Machine-learning estimates, not calculations

According to ML-r2SCAN+rVV10, cubic Cu2O (110) with a TiSi2 (001) [Fddd] overlayer (remark: this method failed a lab check: work of separation) has an ideal work of separation of 2.56 J m⁻².
At the ML-r2SCAN+rVV10 level, cubic LaPb3 (100) with a tetragonal TiAl (110) overlayer shows an ideal work of separation of 1.78 J m⁻².
At the ML-r2SCAN+rVV10 level, cubic ZnSe2 (110) with an orthorhombic YF3 (010) overlayer shows an ideal work of separation of 0.32 J m⁻².
According to ML-r2SCAN+rVV10, tetragonal BaCu2O2 (101) with a hexagonal NbN (10-10) overlayer (remark: this method failed a lab check: work of separation) has an ideal work of separation of 0.87 J m⁻².
At the ML-r2SCAN+rVV10 level, monoclinic MoO2 (100) with a hexagonal Pt2B (0001) overlayer shows an ideal work of separation of 1.53 J m⁻².
According to ML-r2SCAN+rVV10, orthorhombic AlGaN2 (010) [wurtzite (10-10)] with an orthorhombic Cu2HgSiSe4 (110) overlayer has an ideal work of separation of 0.75 J m⁻².
At the ML-r2SCAN+rVV10 level, orthorhombic PbBr2 (001) with a hexagonal Hf5Si3 (0001) overlayer (remark: this method failed a lab check: work of separation) shows an ideal work of separation of 1.79 J m⁻².
At the ML-r2SCAN+rVV10 level, cubic TbHg (111) with a trigonal TiSe2 (0001) overlayer shows an ideal work of separation of 1.92 J m⁻².
According to ML-r2SCAN+rVV10, tetragonal AgIn5Se8 (001) with a cubic Cu (100) overlayer (remark: this method failed a lab check: work of separation) has an ideal work of separation of 1.15 J m⁻².
At the ML-r2SCAN+rVV10 level, trigonal AlPO4 (0001) with a hexagonal LiPd (0001) overlayer (remark: this method failed a lab check: work of separation) shows an ideal work of separation of 2.19 J m⁻².
According to ML-r2SCAN+rVV10, cubic YSe (100) with a trigonal Ta2N (10-10) overlayer has an ideal work of separation of 1.81 J m⁻².
At the ML-r2SCAN+rVV10 level, cubic FeNi3 (100) with a tetragonal NbIr (110) overlayer shows an ideal work of separation of 5.33 J m⁻².
According to ML-r2SCAN+rVV10, hexagonal BeO (11-20) with a rhombohedral B (10-11) overlayer has an ideal work of separation of 1.31 J m⁻².
At the ML-r2SCAN+rVV10 level, orthorhombic Pb2OClF (010) with a rhombohedral CuAlO2 (01-12) overlayer shows an ideal work of separation of 0.65 J m⁻².
According to ML-r2SCAN+rVV10, cubic YIr2 (110) with a tetragonal W2B (001) overlayer has an ideal work of separation of 5.4 J m⁻².
At the ML-r2SCAN+rVV10 level, rhombohedral Bi (0001) with a hexagonal Ti2GaN (10-10) overlayer shows an ideal work of separation of 1.04 J m⁻².
At the ML-r2SCAN+rVV10 level, Pm-3m YPd3(110) on I41/amd Mg2NF(001) (remark: this method failed a lab check: work of separation) shows an ideal work of separation of 1.78 J m⁻².
At the ML-r2SCAN+rVV10 level, cubic LuN (100) with a cubic ZnS (100) overlayer shows an ideal work of separation of 1.18 J m⁻².
At the ML-r2SCAN+rVV10 level, tetragonal Nb5Si3 (101) with a hexagonal Ti (0001) overlayer shows an ideal work of separation of 4.52 J m⁻².
At the ML-r2SCAN+rVV10 level, Pnma HfSi(210) on Fm-3m PmPo(100) shows an ideal work of separation of 1.4 J m⁻².
At the ML-r2SCAN+rVV10 level, rhombohedral Ba2NF (01-12) with a cubic LiH (100) overlayer shows an ideal work of separation of 0.2 J m⁻².
At the ML-r2SCAN+rVV10 level, rhombohedral LaCuO3 (10-14) with a tetragonal Hf5Te4 (110) overlayer shows an ideal work of separation of 3.34 J m⁻².
At the ML-r2SCAN+rVV10 level, orthorhombic AlInN2 (110) [wurtzite (10-10)] with an orthorhombic PdSi (101) overlayer (remark: this method failed a lab check: work of separation) shows an ideal work of separation of 2 J m⁻².
At the ML-r2SCAN+rVV10 level, cubic BAs (110) with a cubic TbMg (111) overlayer (remark: this method failed a lab check: work of separation) shows an ideal work of separation of 2.45 J m⁻².
At the ML-r2SCAN+rVV10 level, hexagonal Zr5Ge3 (10-10) with a cubic Ir2P (100) overlayer shows an ideal work of separation of 5.42 J m⁻².
At the ML-r2SCAN+rVV10 level, cubic BP (111)B with a tetragonal NbPd3 (112) overlayer (remark: this method failed a lab check: work of separation) shows an ideal work of separation of 2.52 J m⁻².
According to ML-r2SCAN+rVV10, tetragonal CdGeAs2 (101) with a cubic FeRh (110) overlayer (remark: this method failed a lab check: work of separation) has an ideal work of separation of 1.68 J m⁻².
At the ML-r2SCAN+rVV10 level, rhombohedral KDyS2 (0001) with a cubic Ag (100) overlayer (remark: this method failed a lab check: work of separation) shows an ideal work of separation of 0.3 J m⁻².
According to ML-r2SCAN+rVV10, P4/nmm BiOCl(001) on Pm-3m LaAlO3(110) has an ideal work of separation of 0.37 J m⁻².
According to ML-r2SCAN+rVV10, cubic SrMg (111) with a trigonal Ti3O (0001) overlayer has an ideal work of separation of 2.35 J m⁻².
According to ML-r2SCAN+rVV10, orthorhombic BiGaO3 (001) with a rhombohedral NdAlO3 (01-12) overlayer has an ideal work of separation of 2.11 J m⁻².
At the ML-r2SCAN+rVV10 level, orthorhombic NbB (010) with a hexagonal TiSe (10-10) overlayer shows an ideal work of separation of 2.6 J m⁻².